Properties predicted by machine learning for known or invented materials (not first-principles results).

crystal  functional  remark  p-type Schottky barrier [eV]
interface between TiB2 and 6H-SiC(000-1)  ML-r²SCAN with HSE06 band edges  this method failed a lab check  2.70
interface between AuGa2 and β-Ga2O3(001)  ML-r²SCAN with HSE06 band edges  this method failed a lab check  3.44